Throughout this document, values are a machine-learned model's estimates of what the named functional would produce, not calculations or measurements. Some random noise has been added.

[estimated r2SCAN meta-GGA] The interface segregation energy (lowest-energy interface site minus semiconductor bulk site) for substitutional C at the junction of La5Si3 and Ge(001) (remark: an idealized interface) is about -1.71 eV.
For reference, the estimated HSE06 hybrid DFT binding energy of the complex for neutral pair from neutral constituents (energy released on pairing) for a complex of a C interstitial defect and a substitutional Ca atom in germanium is 2.4 eV.
We consider the Na_Ge-N_i complex in tetragonal germanium oxide, for which the estimated HSE06 hybrid DFT binding energy (positive if bound) for neutral defects is 3.5 eV.
Based on estimated r2SCAN meta-GGA, the best-site segregation energy for the Cr_i defect at the plane of contact between Y3Si5 and Ge(111) (remark: an idealized interface) is estimated at about -2.9 eV.
Estimated HSE06 hybrid DFT predicts the pairing energy (isolated defects minus complex) for neutral defects for a defect pair of a Mn substitutional on Ge and the B interstitial in zinc blende SiGe (chemically ordered alloy) to be 3.4 eV.
The estimated r2SCAN meta-GGA number for the best-site segregation energy of interstitial F at an interface site in the Ni3Sn4 (relaxed from COD 2106093)/Ge(110) stack (remark: an idealized interface) is -1.1 eV.
When an interstitial Au atom at the junction of Ir (fcc) and Si(111) (remark: an idealized interface) is treated with estimated r2SCAN meta-GGA, the solute segregation energy (energy with the dopant at its preferred interface site less that with it in the semiconductor) is -2.6 eV.
Turning to substitutional Be on the Si site in the interfacial region of CaGe/SiGe(001) (remark: an idealized interface), the estimated r2SCAN meta-GGA dopant segregation energy amounts to -0.7 eV.
As for a Bi_Si-Pd_Si pair in Si, the binding energy (positive if they attract) (between neutral defects) with estimated HSE06 hybrid DFT comes out at 1.5 eV.
Question: For the platinum-ruthenium pair (Pt_Si–Ru_Si) in zinc-blende SiGe (ordered alloy phase), what is the E_bind (neutral pair from neutral constituents, > 0 is attractive) in estimated HSE06 hybrid DFT? Answer: 0.32 eV.
Note on Co at an interstitial site in the interfacial region of alpha-FeSi2/SiGe(001) (remark: an idealized interface): best-site segregation energy (interface minus semiconductor interior) with estimated r2SCAN meta-GGA is -2.4 eV.
Property: segregation energy per atom (most stable interface position minus a position inside the semiconductor); system: the PdCu/Ge(001) heterointerface hosting a single P atom replacing Ge (remark: an idealized interface); estimated r2SCAN meta-GGA value: -1.01 eV.
The estimated r2SCAN meta-GGA number for the work of separation after relaxation of the Ru(0001)/PbO(001) (litharge type) boundary decorated with Si at a coverage of 0.53 ML (remark: not checked against measurements) is about 0.1 J/m².
Question: For the Na<sub>Hf</sub>–Bi<sub>O</sub> center in monoclinic hafnium(IV) oxide, what is the binding energy of the complex (neutral pair from neutral constituents, energy released on pairing) in estimated HSE06 hybrid DFT? Answer: 6.2 eV.
